Estimates, from a fitted model

For each compound: ML-estimated Debye temperature [kelvins]; ML-estimated melting point [kelvins]; ML-estimated formation enthalpy [eV/atom]; ML-estimated highest phonon frequency [THz]
Cr6Co6C (Fd-3m): 520 1557 -0.05 15.2
MnB2C: 900 2055 -0.23 32.5
Ti5Fe0.2Sb2.8: 310 1871 -0.62 9.50
TiSnAuP2: 260 1151 -0.52 11.1
Ir0.84Rh0.06Os0.08Pd0.02: 390 2415 0.02 6.65
GeMo2C (P6_3/mmc): 420 1995 -0.16 18.2
KLuW2S8: 170 1183 -1.01 14.5
Ge4Ir2O: 280 1421 -0.57 14.0
Cr1.1495Mo0.0605Te2: 200 1226 -0.36 7.37
Ta0.69Ru1.31: 340 2382 -0.23 7.20
Er2TeSe2O13: 310 1069 -1.83 29.4
YAl3Pd2: 400 1801 -0.88 11.2
Ti6Pt2.04Al4.96: 420 1840 -0.70 12.5
Ca4Mn3O10: 580 1917 -2.63 22.1
Cr0.63Ru0.37: 460 1865 0.04 8.72
TaNi2Si: 290 1763 -0.54 10.2